# Estimates from a network trained on simulations for known or invented materials (not calculations)

Within ML-r2SCAN+rVV10, P213 FeSi(100) on P63/mmc CaIn2P2(0001) (remark: this method failed a lab check) is found to have an ideal work of separation of 2.3 J m-2. C migration by the vacancy mechanism in Ta2TiMoC4 (space group Amm2) (path: the easiest) was studied in ML-r2SCAN on a learned potential's paths, where its migration energy equals 3.1 eV. Within ML-r2SCAN+rVV10, ZrO₂-HfO₂-Ta₂O₅ glass (molar ratio 52.1:43.8:4.2) (remark: a learned potential made the glass) is found to have an elastic modulus (E) of 140 GPa. The (131) facet of Fe₄₀Co₂₈Si₇Ni₄Ge (space group Cmmm) was studied in ML-r²SCAN, where its electron work function equals 4.8 eV. Within ML-r2SCAN+rVV10, Pt (111) [Fm3̄m]/MoO₃ (100) [Pnma] (remark: this method failed a lab check) is found to have an ideal work of separation of 0.7 J m-2. Within ML-r²SCAN, the (110) facet of lead erbium oxide (PbEr₂O₄) (space group Pna2₁) (remark: 4f levels left out) is found to have an ionization energy of 5.1 eV. Within ML-r2SCAN with hybrid band edges, the a-Si₀.₇La₀.₃O₁.₁₃N₀.₄₈/4H-SiC insulator-semiconductor interface (remark: a learned potential made the glass; this method failed a lab check) is found to have a conduction-band offset (Si₀.₇La₀.₃O₁.₁₃N₀.₄₈ minus 4H-SiC) of 1.8 eV. Fd-3m LuRh2(110) on P4/mbm RbAlF4(001) was studied in ML-r2SCAN+rVV10 (remark: this method failed a lab check), where its ideal work of separation equals 0.5 J m-2. The (111) surface of NaLiBi2 (space group P4/mmm) was studied in ML-r²SCAN, where its electron work function equals 3.6 eV. the RuO₂ (110)–monolayer BiOCl interface was studied in ML-r2SCAN+rVV10, where its energy per unit area to separate the interface into unrelaxed slabs equals 0.4 J m-2. Within ML-r²SCAN, gadolinium zirconium oxide (Gd₂Zr₂O₇) (space group P2₁/c) is found to have an electronic dielectric constant of 4.2. Ni on the Ti site (NiTi) in nickel titanium oxide (Ni₂TiO₄) (space group P4₃22) was studied in ML-r2SCAN with HSE06 band edges (remark: further charges may be stable), where its transition level ε(0/-1) measured from the VBM equals 1.2 eV. the interface of In₀.₁₂₅Al₀.₃₁₂₅Ga₀.₅₆₂₅Sb with InAlAs (In fraction 0.3125), (001) orientation, at the in-plane lattice constant of GaSb was studied in ML-HSE06 with spin–orbit coupling (remark: this method failed a lab check), where its valence-band offset (In₀.₁₂₅Al₀.₃₁₂₅Ga₀.₅₆₂₅Sb minus In₀.₃₁₂₅Al₀.₆₈₇₅As) equals 0.6 eV. Within ML-r2SCAN+rVV10, LiPd (101̄1) [P6̄m2]/Ru (0001) [P6₃/mmc] (remark: this method failed a lab check) is found to have an ideal work of separation of 3.3 J m-2. amorphous SiO2/HfO2 with an oxide layer of 75% Sn and 25% U was studied in ML-r²SCAN (remark: a learned potential made the glass; this method failed a lab check; the HfO2 is largely crystalline), where its Vth shift equals -0.07 V. Within ML-r2SCAN with hybrid band edges, the a-Sm₀.₆Si₀.₄N₁.₁₃/GaN insulator-semiconductor interface (remark: a learned potential made the glass; this method failed a lab check; 4f levels left out) is found to have a conduction-band offset (Sm₀.₆Si₀.₄N₁.₁₃ minus GaN) of 0.7 eV.